Estimates for ideal, clean interfaces

formula; functional; remark; work of separation [J/m²]
tetragonal Ta2Ni(110) grown on tetragonal Mo5Ge3(110); estimated r²SCAN+rVV10; -; 4.84
cubic PrB6(111) grown on bcc V(100); estimated r²SCAN+rVV10; -; 3.46
Pm-3m ErMg(100) on I41md NbP(001); estimated r²SCAN+rVV10; -; 3.33
AlB2-type ThNi2(10-10) grown on cubic ZrC(100); estimated r²SCAN+rVV10; -; 3.08
tetragonal YB4(001) grown on B20 PdGa(110); estimated r²SCAN+rVV10; -; 2.96
hexagonal LiPd(0001) grown on hexagonal K3Sb(0001); estimated r²SCAN+rVV10; this method failed a lab check: work of separation; 0.84
P42/mnm ZnF2(101) on P63mc InN(10-10); estimated r²SCAN+rVV10; -; 1.13
tetragonal NbAs(001) grown on cubic MgAg(111); estimated r²SCAN+rVV10; -; 3.04